- amorphous SiO2/HfO2 with an oxide layer of 75% Sn and 25% Ga: ML-r²SCAN (remark: a learned potential made the glass; this method failed a lab check; the HfO2 is largely crystalline) ΔVT 0.019 V
- tetragonal Ni₂Co (space group I4/mcm), Co_Ni + Ni_Co antisite pair, charge: 0: ML-r²SCAN energy cost of swapping two nearby atoms 0.15 eV
- LaCu2Ga5 (space group Immm): ML-HSE estimated energy band gap 0.00 eV
- tetragonal Ca₃Pd₂In (space group P4/mmm): ML-r²SCAN bulk elastic modulus 48.6 GPa
- orthorhombic Ba₃CaSn₃ (131) surface (space group Cmcm): ML-r²SCAN E_surf 0.55 J/m²
- hexagonal Cr₅AlC₄ (space group P6₃/mmc): ML-r²SCAN estimated energy band gap 0.00 eV
- rhombohedral As₂Sb₂Te₃Se₃ (space group R3m): ML-r2SCAN+D4 formation energy from the elements -0.11 eV/atom
- double perovskite CaSr₂TeO₆: ML-r²SCAN hole eff. mass 5.6 m₀
- tetragonal Sr₃In₂O₅Cl₂ (space group P4₂/mnm): ML-r2SCAN+rVV10 G-modulus 36.2 GPa
- amorphous Fe66Ba34 oxynitride with 55% N: ML-r2SCAN+rVV10 (remark: a learned potential made the glass) E-modulus 61 GPa
- AuCu₃/Ge(110) contact: ML-r2SCAN with HSE06 band edges (remark: this method failed a lab check) electron Schottky barrier 0.59 eV
- tetragonal Sr₂IrO₆ (space group I4₁/amd), V_O[0], at the O-rich extreme: ML-r²SCAN energy of formation 0.16 eV
- monoclinic Pt₆AgB₃ (space group Cm): ML-r²SCAN G-modulus 45.3 GPa
- monoclinic Ca₃UGa₂Au₄ (space group C2/m): ML-r²SCAN formation energy from the elements -0.68 eV/atom
- tetragonal Zn₃MnS₄ (space group I-42m), V_Mn[0], at the Mn-rich extreme: ML-r2SCAN+rVV10 energy of formation 4.36 eV
- Ca2Zn3Ge (space group R-3m): ML-r²SCAN Drude plasma frequency 5.43 eV
- amorphous Hf₀.₇₈Si₀.₁₄Al₀.₀₈O₁.₉₆: ML-r²SCAN (remark: a learned potential made the glass) static dielectric constant 15.6
- Y₃Ge₅/4H-SiC(0001) contact: ML-r²SCAN interfacial energy 1.56 J/m²
- amorphous W₀.₅₆Al₀.₃₆Si₀.₀₈O₂.₃₈: ML-r2SCAN+rVV10 (remark: a learned potential made the glass) E-modulus 48.2 GPa
- Nd₂Mg₂O₅ on top of Ga₂AsP: ML-r2SCAN with hybrid band edges (remark: a learned potential made the glass; this method failed a lab check; 4f levels left out) conduction-band offset ΔEc (Nd₂Mg₂O₅ minus Ga₂AsP) 1.37 eV
- monoclinic MgZnTi₂O₆ (space group C2/c), vanadium substitutional on titanium: ML-HSE (remark: further charges may be stable) (0/-1) thermodynamic transition level above the valence band edge 3.69 eV
- monoclinic CaHfGe₂ (space group P2₁/m): ML-r²SCAN bulk elastic modulus 85 GPa
- rhombohedral Mg₂CdSn₆I₁₈ (space group R-3m): ML-r2SCAN+rVV10 formation energy from the elements -0.68 eV/atom
- crystalline Al3Au on amorphous Al2O3: ML-r²SCAN (remark: a learned potential made the glass; this method failed a lab check) Φm,eff 3.65 eV
- junction between GaAs and Ga₀.₀₆₂₅Al₀.₉₃₇₅P, (001) orientation, at the in-plane lattice constant of GaAs₀.₆₈₇₅P₀.₃₁₂₅: ML-HSE06 + SOC (remark: this method failed a lab check) conduction band offset Ec(Al₀.₉₃₇₅Ga₀.₀₆₂₅P) − Ec(GaAs) -0.39 eV
- PrCuTa2 (space group Cmcm), (131) surface: ML-RPBE ΔE_H (RPBE) -0.85 eV
- Hf(0001) bonded to B-terminated Mo₂B(001): ML-r2SCAN+rVV10 (remark: this method failed a lab check) work of interfacial separation per unit area 4.96 J/m²
- monoclinic Hg₂CdSe₃ (space group Cc), Hgᵢ: ML-HSE (remark: further charges may be stable) (0/-1) thermodynamic transition level above the valence band edge 0.91 eV
- hexagonal Re (space group P6₃/mmc), dilute solid solution of manganese: ML-r²SCAN ΔH_sol (elemental solute reference) 0.22 eV
- Bi(01-12)/monolayer antimonene contact: ML-r2SCAN+rVV10 with HSE06 band edges (remark: this method failed a lab check) electron Schottky barrier 0.72 eV
- cubic CdO(100)/cubic KMgF₃(110): ML-r2SCAN+rVV10 with HSE06 band edges valence band offset Ev(CdO) − Ev(KMgF₃) 3.86 eV
- tetragonal RbYHf₈C₂N₈ (space group P4mm): ML-GGA-PBEsol bulk elastic modulus 176 GPa